Estimated by a model fitted to DFT

crystal & method & remark & result \\
\hline
MgAu(110)/OsP$_2$(010) interface & ML-r²SCAN+rVV10 & this method failed a lab check: work of separation & separation work 1.82 J/m2 \\
Hf-terminated SrHfO$_3$(010) with a CuPd(110) overlayer & ML-r²SCAN+rVV10 & this method failed a lab check: a work of adhesion's change between two substrates & ideal work of separation (W$_{sep}$) 1.39 J/m2 \\